crystal, space group, system, theory, remark, result
CaAg2SnSe4, I222, -, ML-r2SCAN and r2SCAN+rVV10, -, low-frequency dielectric constant 15.3
"interface of Sr0.5Ba0.5ZrO3 with NaTaO3, strained to PrScO3 (001)", -, -, an ML model of a dielectric-dependent hybrid with spin–orbit coupling, this method failed a lab check, electron barrier from Ba0.5Sr0.5ZrO3 into NaTaO3 -1.21 eV
IrPb2F8, "C2/m, #12", (201) facet, ML-r2SCAN, -, surface formation energy 0.21 J m⁻²
Mn3MoAs4, I-42m, -, ML-r2SCAN, -, bulk modulus B 68 GPa
Na3V3CrP2O15, C2, (001) surface, ML-r2SCAN+U, -, surface formation energy 0.59 J m⁻²
Y3Ru/amorphous ZrO2 stack, -, -, ML-r2SCAN, a learned potential made the glass; this method failed a lab check, "Φm,eff 3.56 eV"
"Pm-3m FeCo(110) on Fm-3m Pd(100), fit 3", -, -, ML-r2SCAN+rVV10, this method failed a lab check, work of separation (WoS) 4.57 J m⁻²
Ag (100)/PbI2 monolayer junction, -, -, ML-r2SCAN+rVV10, -, work per unit area to rigidly separate the interface 0.40 J m⁻²
Cu3GdO3, "P2/c, #13", -, ML-r2SCAN+rVV10, -, mh* 2.85 m_e
GaIn2AuO5, "Cm, #8", -, ML-r2SCAN and HSE06, -, high-frequency relative permittivity 4.54
Bi3FeSr3, "C2/m, #12", -, ML-r2SCAN, -, bare plasma frequency ωpl 0.91 eV
Nb13Co3, "Amm2, #38", (011) facet, ML-r2SCAN, -, surface formation energy 2.53 J m⁻²
Sb2Te (0001) (P-3m1) on top of Sc2Ge2O7 (110) (C2/m), -, -, ML-r2SCAN+rVV10 with HSE06 band edges, this method failed a lab check, n-type barrier height 1.93 eV
NbCuO3F, "P-1, #2", -, ML-r2SCAN, -, CBM effective mass 10.9 m_e
Cu13Li3, "Im-3m, #229", (411) facet, ML-PBEsol, -, work function 4.03 eV
SrIr2, P63/mmc, -, ML-r2SCAN, -, bare plasma frequency ωpl 3.92 eV